At the ML-r²SCAN level, the Mg-Zn compound Mg<sub>2</sub>Zn<sub>3</sub> (R-3m) shows an absorption of a small sphere in water (400 to 700 nm) of 5.71 μm²/μm³.

According to ML-r²SCAN, the Ta-V-Ag-Al compound TaVAgAl (F-43m) has an absorption of a small sphere in water (400 to 700 nm) of 10.9 μm²/μm³.

According to ML-r2SCAN+rVV10, the La-Ta-Sn-Bi compound La<sub>6</sub>Ta<sub>3</sub>Sn<sub>10</sub>Bi<sub>9</sub> (Cmmm) has an absorption of a small sphere in water (400 to 700 nm) of 11.7 μm²/μm³.

At the ML-r²SCAN level, the Sr-Sc compound SrSc<sub>3</sub> (P-6m2) shows an absorption of a small sphere in water (400 to 700 nm) of 23.5 μm²/μm³.

According to ML-r²SCAN, Ba<sub>2</sub>ZrReSi<sub>4</sub> (barium zirconium rhenium silicide) (P2<sub>1</sub>/m) has an absorption of a small sphere in water (400 to 700 nm) of 13.6 μm²/μm³.

At the ML-r²SCAN level, YMnIrB2 (I-4m2) shows an absorption of a small sphere in water (400 to 700 nm) of 15.3 μm²/μm³.

At the ML-r²SCAN level, Zr3N2P (P63/mmc) shows an absorption of a small sphere in water (400 to 700 nm) of 22.0 μm²/μm³.

At the ML-r²SCAN level, the Mg-Zn-Pt compound Mg<sub>4</sub>Zn<sub>4</sub>Pt<sub>5</sub> (I4/m) shows an absorption of a small sphere in water (400 to 700 nm) of 19.9 μm²/μm³.

At the ML-r²SCAN level, the Ba-Ti-Al-Ir compound BaTiAlIr<sub>2</sub> (I-4m2) shows an absorption of a small sphere in water (400 to 700 nm) of 12.6 μm²/μm³.

According to ML-r²SCAN, AuIrSnTe<sub>3</sub> (gold iridium tin telluride) (Cmcm) has an absorption of a small sphere in water (400 to 700 nm) of 12.6 μm²/μm³.

At the ML-r²SCAN level, the Na-Au-Sn compound NaAu<sub>4</sub>Sn<sub>2</sub> (P2<sub>1</sub>/c) shows an absorption of a small sphere in water (400 to 700 nm) of 16.1 μm²/μm³.

At the ML-r²SCAN level, BaLaZn2Sn2 (R-3m) shows an absorption of a small sphere in water (400 to 700 nm) of 15.0 μm²/μm³.

According to ML-r²SCAN, the Zr-Hg-Ga compound Zr<sub>6</sub>HgGa (Pm-3) has an absorption of a small sphere in water (400 to 700 nm) of 15.8 μm²/μm³.

At the ML-r²SCAN level, MnRu<sub>3</sub>Ge<sub>8</sub> (manganese ruthenium germanide) (P4/mmm) shows an absorption of a small sphere in water (400 to 700 nm) of 8.79 μm²/μm³.

According to ML-r²SCAN, AlFe<sub>2</sub>AgB<sub>2</sub>Pt<sub>3</sub> (P-62m) has an absorption of a small sphere in water (400 to 700 nm) of 15.1 μm²/μm³.

According to ML-r²SCAN, the Sr-Ca-Pt-Ga compound SrCaPt<sub>2</sub>Ga<sub>4</sub> (Amm2) has an absorption of a small sphere in water (400 to 700 nm) of 21.3 μm²/μm³.

At the ML-r²SCAN level, the Ti-Nb-Mn compound TiNb<sub>5</sub>Mn<sub>6</sub> (Immm) shows an absorption of a small sphere in water (400 to 700 nm) of 6.70 μm²/μm³.

According to ML-r²SCAN, the Mg-Al-Pt-Au compound Mg<sub>2</sub>Al<sub>6</sub>Pt<sub>6</sub>Au (Immm) has an absorption of a small sphere in water (400 to 700 nm) of 21.6 μm²/μm³.

According to ML-r2SCAN+rVV10, Sb<sub>4</sub>InTe<sub>7</sub> (P-3m1) has an absorption of a small sphere in water (400 to 700 nm) of 7.77 μm²/μm³.

At the ML-r²SCAN level, PdAu2Fe2 (Cmc21) shows an absorption of a small sphere in water (400 to 700 nm) of 17.5 μm²/μm³.

According to ML-r2SCAN+rVV10, AlGeBi (Pmm2) has an absorption of a small sphere in water (400 to 700 nm) of 9.2 μm²/μm³.

At the ML-r²SCAN level, the Sr-La-Au compound Sr<sub>3</sub>LaAu<sub>4</sub> (Im-3m) shows an absorption of a small sphere in water (400 to 700 nm) of 39.5 μm²/μm³.

At the ML-r²SCAN level, Hf<sub>4</sub>MgInCo<sub>2</sub>Pt<sub>6</sub> (F-43m) shows an absorption of a small sphere in water (400 to 700 nm) of 15.6 μm²/μm³.

At the ML-r²SCAN level, the Mg-In compound Mg<sub>2</sub>In<sub>3</sub> (P4/mmm) shows an absorption of a small sphere in water (400 to 700 nm) of 4.76 μm²/μm³.